# Machine-learning estimates for possibly hypothetical materials

ML-r2SCAN+rVV10 predicts that Tl2NaRbBr2Cl2 (P2/m) has a valence-band density-of-states effective mass of 2.11 m_e.
ML-r2SCAN+rVV10 predicts that ZrCdCl6 (R-3) has a valence-band density-of-states effective mass of 9.2 m_e.
ML-r2SCAN+rVV10 gives Np2UK2S6 (C2/m) a valence-band density-of-states effective mass of 5.1 m_e.
ML-r2SCAN+rVV10 gives Y2AmNa3S6 (C2/m) a valence-band density-of-states effective mass of 4.2 m_e.
ML-r2SCAN+rVV10 gives C6H14ClNSe5 (P2_1) a valence-band density-of-states effective mass of 8.6 m_e.
ML-r2SCAN+rVV10 predicts that YNaRbCl5 (C2/c) has a valence-band density-of-states effective mass of 8.3 m_e.
ML-r2SCAN predicts that SrCN3 (P312) has a valence-band density-of-states effective mass of 7.2 m_e.
ML-r2SCAN+U gives PdCa2F8 (C2/m) a valence-band density-of-states effective mass of 12.1 m_e.
ML-r2SCAN+rVV10 predicts that C7H6S5 (P-1) has a valence-band density-of-states effective mass of 5.0 m_e.
ML-r2SCAN predicts that VTaO3F4 (Cc) has a valence-band density-of-states effective mass of 8.5 m_e.
ML-r2SCAN predicts that MgTl2RbF5 (Immm) has a valence-band density-of-states effective mass of 5.3 m_e.
ML-r2SCAN gives β-copper tetraborate a valence-band density-of-states effective mass of 8.1 m_e.
ML-r2SCAN+rVV10 predicts that TbSBr (P2_1/c) has a valence-band density-of-states effective mass of 2.09 m_e.
ML-r2SCAN predicts that Cs6Na3AlCr2H18 (P-3m1) has a valence-band density-of-states effective mass of 25.9 m_e.
ML-r2SCAN+rVV10 predicts that NpTlBr5 (C2/c) has a valence-band density-of-states effective mass of 5.0 m_e.
ML-r2SCAN+U predicts that MnNiTm2Ca2O8 (Cm) has a valence-band density-of-states effective mass of 1.88 m_e.